EuZn2Ge2 (space group P4/nmm)
functional: ML-r²SCAN
energy of formation: -0.4 eV/atom

tetragonal Ga3ScS6 (space group I41/amd, tetragonal)
functional: ML-r²SCAN+rVV10
shear modulus: 29 GPa

cubic Nb6SiSb (space group Pm-3, cubic), (100) facet
functional: an ML model of the study of adsorption in HSE06 (starting from r²SCAN's structures)
adsorption energy of H by HSE06: -1.1 eV

orthorhombic BaTeSe2 (space group Cmc21, orthorhombic)
functional: ML-HSE
predicted band gap: 1.1 eV

Y (space group P63/mmc), dilute Mn solute
functional: ML-r²SCAN
heat of solution from its element: 0.6 eV

orthorhombic Ca3BC17 (space group Amm2, orthorhombic)
functional: ML-r²SCAN
phonon-limited resistivity at 300 K: 14 μΩ cm

Li(100) (Im-3m) on a CdS(111)A (F-43m) substrate
functional: ML-r²SCAN+rVV10
remark: this method failed a lab check
work of separation: 1.8 J/m²

tetragonal CaPt8 (space group I4/mmm, tetragonal)
functional: ML-r²SCAN
predicted band gap: 0.0 eV

a-ZrO2 covered by crystalline CdTi
functional: ML-r²SCAN
remark: a learned potential made the glass
unrelaxed work of separation: 3.1 J/m²

Nb7C2 (space group P21)
functional: ML-r²SCAN
phonon-limited resistivity at 300 K: 127 μΩ cm

hexagonal MnMgHf5Li2S12 (space group P-62m, hexagonal)
functional: ML-r²SCAN
predicted band gap: 0.0 eV

amorphous germanium-antimony-tellurium-selenium (4 at.% Ge, 26 at.% Sb, 39 at.% Te and 31 at.% Se)
functional: ML-r²SCAN+D3
remark: a learned potential made the glass
formation energy: -0.1 eV/atom